Machine-learning estimates, not calculations

estimated r2SCAN+rVV10 run on orthorhombic Zr3AlN(001) on top of cubic TiN(100) finished: ideal work of separation = 1.94 J m⁻²
estimated r2SCAN+rVV10 run on trigonal La2O2S(01-11) on top of rhombohedral LaCuO2(01-12) finished: ideal work of separation = 0.97 J m⁻²
estimated r2SCAN+rVV10 run on cubic NbRh3(100) on top of hexagonal Dy(10-10) finished: ideal work of separation = 4.16 J m⁻²
estimated r2SCAN+rVV10 run on cubic GaP(100) on top of cubic Mg2Si(111) finished: ideal work of separation = 1.35 J m⁻²
estimated r2SCAN+rVV10 run on cubic RuAl(110) on top of hexagonal CaAgAs(10-10) (remark: this method failed a lab check: work of separation) finished: ideal work of separation = 2.43 J m⁻²
estimated r2SCAN+rVV10 run on trigonal Ti2O(0001) on top of cubic NiSi2(111) finished: ideal work of separation = 3.99 J m⁻²
estimated r2SCAN+rVV10 run on hexagonal MoC(10-10) on top of orthorhombic SrTa2O6(100) (remark: this method failed a lab check: work of separation) finished: ideal work of separation = 0.77 J m⁻²
estimated r2SCAN+rVV10 run on Pnma SrRuO3(100) on Pnma NdScO3(100) (remark: this method failed a lab check: work of separation) finished: ideal work of separation = 3.34 J m⁻²
estimated r2SCAN+rVV10 run on tetragonal ZnSb2O6(100) on top of orthorhombic RuSb2(110) finished: ideal work of separation = 0.76 J m⁻²
estimated r2SCAN+rVV10 run on P63/mmc NbSe2(0001) on P63/mmc MoTe2(0001) (remark: this method failed a lab check: work of separation) finished: ideal work of separation = 0.42 J m⁻²
estimated r2SCAN+rVV10 run on AgMg(110) on Y-ended YB2(0001) (aluminium diboride structure) (remark: this method has passed no lab check, and failed one on pairs that react) finished: ideal work of separation = 1.91 J m⁻²
estimated r2SCAN+rVV10 run on Im-3m Ta(111) on P63/mcm Sc5Si3(0001) finished: ideal work of separation = 4.09 J m⁻²